Values estimated by a neural network for real and hypothetical materials

| Compound | Space group | Method | Result |
|---|---|---|---|
| SrLiTi2Bi8S20 | Fmmm, No. 69 | ML-r²SCAN+rVV10 | vF,rms 2.44 ×10⁵ m/s |
| Y2Si2O7 (110)/PbS (100) | - | ML-r²SCAN+rVV10 | interface dipole 0.09 eV |